Estimates, from a fitted model

For each compound: ML-estimated volume per atom [Å³]; ML-estimated shear modulus [gigapascals]; ML-estimated bulk modulus [gigapascals]; ML-estimated melting point [K]
BaK2Cu(VO4)2 is 15.29 24.5 53 1369
Na2MgSnS4 is 23.0 14.6 30.6 1129
BaHgB2O5 is 14.01 18.9 51 1119
TiAsH9C2N2O5 is 9.31 12.2 21.0 505
LaYCa2As2S2 (P4mm) is 25.2 39.5 61 2072
Hf1.48Mo0.52P is 16.77 105 181 2545
CrSiSe is 16.51 53 81 1400
VIr2 (Fddd) is 13.90 161 294 2226
La2AgBi4 is 30.2 23.5 60 1272
Si18H4Ba12In is 26.2 25.8 40.2 1276
TlZnSIO4 (P21/c) is 19.91 12.6 24.8 863
SrSmAgTe3 is 31.0 20.0 39.0 1409
GaMnH8C4Cl4 is 14.57 6.1 12.3 425
In2H13P3Au2O17 is 10.75 16.7 37.0 686
HgSn is 25.2 7.5 42.6 426
RbNbAs is 28.0 18.6 34.3 1488
C4Se2BrN2Cl (Pnma) is 20.1 5.7 11.4 440
AuH6C5BCl2 is 12.80 5.1 10.5 476
Ca3MnH12Se2O17 is 10.32 19.1 44.8 779
In6PH7IO4 is 17.06 13.4 28.5 700
PrP2H2CO9 is 11.70 28.2 54 970
Er4Au2O9 is 13.24 67 153 1969
Na2ZnC4O4 is 12.82 19.0 40.0 922
Cu3Tl2Sn3Bi7S16 is 24.1 21.1 40.7 940